Values estimated by a neural network:

crystal & symmetry & case & method & remark & ionisation energy [eV] \\
\hline
B2SbP & I-42d & (100) surface & ML-r²SCAN+rVV10 & - & 5.06 \\
triclinic Ca$_{2}$TbLu$_{3}$Te$_{8}$ & P$\bar{1}$, triclinic & (01$\bar{1}$) facet & ML-DFT-r2SCAN & 4f levels left out & 5.27 \\
tetragonal Pb$_{2}$SeF$_{2}$ & I4/mmm, tetragonal & (111) facet & ML-r²SCAN+rVV10 & - & 4.47 \\
trigonal Ge$_{2}$As$_{2}$S$_{5}$ & P$\bar{3}$m1, trigonal & (0001) facet & ML-DFT-r2SCAN & - & 5.55 \\
monoclinic Ba$_{2}$Y$_{2}$S$_{5}$ & P2/m, monoclinic & (001) facet & ML-DFT-r2SCAN & - & 4.33 \\
orthorhombic SrCdI$_{4}$ & Cmcm, orthorhombic & (110) facet & ML-r²SCAN+rVV10 & - & 6.75 \\
Y2ScGaO6 & P21/c & (210) surface & ML-r²SCAN+U & - & 6.47 \\
TaON & P21/c & (11-1) surface & ML-DFT-PBEsol & - & 6.39 \\
trigonal Sc$_{2}$O$_{2}$Se & P$\bar{3}$m1, trigonal & (01$\bar{1}$1) facet & ML-DFT-r2SCAN & - & 4.98 \\
trigonal Ag$_{2}$PtO$_{3}$ & P$\bar{3}$1m, trigonal & (11$\bar{2}$2) facet & ML-DFT-r2SCAN & - & 5.42 \\
triclinic GaVMoO$_{7}$ & P$\bar{1}$, triclinic & (010) facet & ML-r²SCAN+U & - & 8.19 \\
Ba3La2Ir2PtO12 & P-1 & (-111) surface & ML-DFT-r2SCAN & - & 3.81 \\
rhombohedral K$_{3}$Bi$_{3}$ZrS$_{8}$ & R$\bar{3}$m, rhombohedral & (11$\bar{2}$3) facet & ML-r²SCAN+rVV10 & - & 4.93 \\
monoclinic La$_{2}$O$_{3}$ & C2/m, monoclinic & (20$\bar{1}$) facet & ML-DFT-r2SCAN & - & 5.58 \\
rhombohedral Li$_{3}$GaO$_{3}$ & R$\bar{3}$, rhombohedral & (0001) facet & ML-DFT-r2SCAN & - & 4.70 \\
monoclinic BaBO$_{3}$ & P2$_{1}$/c, monoclinic & (010) facet & ML-DFT-r2SCAN & - & 5.07 \\